Estimated by a model fitted to DFT

{"formula": "wurtzite AlN", "case": "C atom occupying an Al lattice site neighboring the vanadium interstitial", "xc": "ML-hybrid DFT (HSE06)", "remark": "shallow levels aren't counted", "(-/0) level relative to the valence band maximum [eV]": 4.29}
{"formula": "bixbyite In2O3", "case": "substitutional P on the In sublattice beside F at an O site", "xc": "ML-estimated HSE06", "fixed-charge binding energy (q = +3) [eV]": -0.06}